Machine-learning estimates (not calculations)

Calculations on Hf3Si3AsCl15 (No. 2) with ML-r2SCAN yield a formation energy per atom of -1.64 eV atom⁻¹.
Calculations on Sc4PdPt2 (I4/mmm) with ML-r2SCAN yield a bulk modulus B of 114 GPa.
With ML-r2SCAN, we obtain for MgTi4Zn9Fe2Pt6 (No. 164) a bulk resistivity at room temperature of 55 uOhm cm.
Calculations on the (211) surface plane of Co4Ir7Ge6 (No. 229) with ML-RPBE yield an O adsorption energy (RPBE) of 0.35 eV.